The numbers that follow are not calculations or measurements: all are machine-learned estimates of what the specified method would give. Some random noise has been added.

Q: What is the ML-estimated r2SCAN+rVV10 impurity-modified work of separation for the Mo(110)/NbB(010) junction incorporating B at a coverage of 0.17 ML (remark: this method has passed no lab check, and failed one on pairs that react)? A: about 5.0 J/m².
With the ML-estimated DFT-HSE06 functional, the binding energy (positive if they attract) (between neutral defects) for a tantalum interstitial paired with a tantalum interstitial (Taᵢ–Taᵢ) in zinc-blende Si₀.₅Ge₀.₅ (ordered alloy) works out to 1.3 eV.
For a system consisting of a complex of a palladium substitutional and the chlorine interstitial in Ge (germanium), the ML-estimated DFT-HSE06 binding energy (positive if they attract) (between neutral defects) is 0.78 eV.
Density functional theory with ML-estimated r2SCAN+rVV10 puts the film-substrate work of separation (including relaxation, with the impurity remaining on the surface where it is more stable) for Rh(111) on CoSi(001) with O at a coverage of 1/2 ML trapped beneath the film (remark: this method has passed no lab check, and failed one on pairs that react) at 1.9 J/m².
For the total binding energy (neutral cluster relative to all its separate neutral parts, positive if bound) for a vacancy with three C and one P on neighbouring lattice sites in diamond cubic Si (Fd-3m), the ML-estimated DFT-HSE06 value is 3.2 eV.
For Cu(001) in contact with CaF2(111) across an interface containing Ti at an areal density of 9.2 nm^-2 (remark: this method failed a lab check: a work of adhesion's change between two substrates), we find the ML-estimated r2SCAN+rVV10 relaxed adhesion energy (work per area to split the interface, minimized over which surface keeps the impurity) to be 1.46 J/m².
For reference, the ML-estimated DFT-HSE06 association energy for neutral defects (positive means attraction) for the hydrogen–silver complex (Hᵢ–Agᵢ) in zinc-blende SiGe (F-43m, No. 216, alloy in an ordered configuration) is about 1.2 eV.
If you need the energy of segregation (dopant at the optimal interface site minus dopant in the semiconductor) for a single Ga atom replacing Si at the junction of Al and Si(110) (remark: an idealized interface), ML-estimated DFT-r2SCAN gives -0.4 eV.
In the ML-estimated DFT-r2SCAN description of the Fe interstitial at the boundary between Si(001) and a film of a-Al0.6Si0.4O1.7 (remark: an idealized interface; a learned potential made the glass), the best-site segregation energy (interface minus semiconductor interior) is about -0.2 eV.
The segregation energy (dopant energy at the best interface site minus that inside the semiconductor) for the ScIr (relaxed from COD 1537629)/Si(111) interface with one Mn atom in an interstitial position (remark: an idealized interface), according to ML-estimated DFT-r2SCAN, is -2.1 eV.
Our ML-estimated DFT-r2SCAN estimate of the segregation energy per dopant atom for an interstitial Co atom at the interface that Si(001) forms with a-Hf0.6Mg0.4O1.6 (remark: an idealized interface; a learned potential made the glass) is 0.0 eV.
The ML-estimated DFT-HSE06 value of the binding energy (> 0 is attractive) for neutral pair from neutral constituents for the complex formed by substitutional Cl on the O site and a Pd interstitial defect in hexagonal La2O3 is 0.5 eV.
If ML-estimated DFT-HSE06 is used for Sr on Ga's site next to interstitial Co in zinc-blende GaSb (F-43m), the resulting binding energy (positive if they attract) (between neutral defects) is about 1.82 eV.
